Predictions of a model fitted to DFT for possibly hypothetical materials (not first-principles results)

## Er3CoAl3Ge2 [P-62m], (30-31) surface
ML-DFT-PBEsol results
surface energy σ: 1.55 J m-2

## MnVGe [P4/nmm], neutral V vacancy, V-rich
ML-DFT-r2SCAN results
energy of formation: 1.79 eV

## Cs2RbGaCl6 [Fm-3m]
ML-r2SCAN+rVV10 results
predicted band gap E_g: 4.26 eV

## Zr [P63/mmc], dilute Sr solute
ML-DFT-r2SCAN results
enthalpy of dissolution of the solute from its elemental form: 1.94 eV